formula, space group, method, shear modulus [GPa]
HoSeF, No. 62, ML-r2SCAN, 32.1